| formula | symmetry | theory | remark | result |
|---|---|---|---|---|
| Ru2AlMg5Y2La | Fmm2 | ML-r²SCAN | - | shear modulus 28.3 GPa |
| Zn0.375Cd0.625S0.0625Se0.9375/Al0.125Ga0.875As0.5Sb0.5 heterostructure (substrate: In0.1875Al0.8125As0.5Sb0.5(001)) | - | ML-HSE06 with spin–orbit coupling | this method failed a lab check | hole barrier from the first layer into the second -1.22 eV |